ML-r2SCAN+rVV10 predicts that BiS3SnTe5Ti2 (space group C2) has a bulk modulus of 27 GPa. an ML model of a dielectric-dependent hybrid + SOC gives KTaO3/Pb0.5Ba0.5TiO3 (substrate: NdGaO3(001)) (remark: this method failed a lab check) an electron barrier from the first layer into the second of -0.2 eV. ML-DFT-r2SCAN gives Ca in an hcp Co matrix (T = 600 K) a free energy of segregation to grain boundaries of -1.4 eV. ML-r2SCAN with HSE06 band edges predicts that an I dopant on an O site in gallium orthovanadate (GaVO4) (space group Cmcm) (optimal growth conditions for forming the defect) (remark: further charges may be stable) has a formation energy with Fermi level in mid gap of 2.7 eV.